Surrogate-model predictions

Compound & Method & Remark & Work of separation W$_{sep}$ [J m⁻²] \\
\hline
orthorhombic Ag$_{3}$Sn(001)/orthorhombic CaSc$_{2}$O$_{4}$(001) junction & ML-r²SCAN+rVV10 & this method failed a lab check: work of separation & 0.99 \\
cubic LaNi$_{2}$(110)/orthorhombic Sr$_{3}$GeO(100) junction & ML-r²SCAN+rVV10 & this method failed a lab check: work of separation & 1.53 \\
cubic DyH$_{2}$(111)/rhombohedral MgPSe$_{3}$(0001) junction & ML-r²SCAN+rVV10 & this method failed a lab check: work of separation & 1.15 \\
P6/mmm LaZn5(0001) on P6/mmm TiB2(0001) & ML-r²SCAN+rVV10 & - & 4.54 \\
cubic Ti$_{3}$InN(111)/GaSe(0001) (P-6m2) junction & ML-r²SCAN+rVV10 & this method failed a lab check: work of separation & 1.07 \\
cubic Na$_{2}$Te(110)/tetragonal Pb$_{2}$ZrTiO$_{6}$(100) [perovskite (110)] junction & ML-r²SCAN+rVV10 & - & 0.81 \\
P-3m1 Ta2C(10-10) on P-3m1 SrMg2Bi2(10-11) & ML-r²SCAN+rVV10 & this method failed a lab check: work of separation & 2.13 \\
cubic ScSe(100)/cubic TaN(100) junction & ML-r²SCAN+rVV10 & - & 1.31 \\
I-4 Cu2ZnSnS4(001) on P-421m BaTe3(001) & ML-r²SCAN+rVV10 & - & 0.49 \\
cubic MgAg(110)/tetragonal MgF$_{2}$(110) junction & ML-r²SCAN+rVV10 & this method failed a lab check: work of separation & 0.64 \\
hexagonal Nb$_{4}$AlC$_{3}$(0001)/orthorhombic AlGaN$_{2}$(100) [wurtzite (11-20)] junction & ML-r²SCAN+rVV10 & this method failed a lab check: work of separation & 3.01 \\
cubic PtSn$_{2}$(110)/cubic RbCl(110) junction & ML-r²SCAN+rVV10 & this method failed a lab check: work of separation & 0.38 \\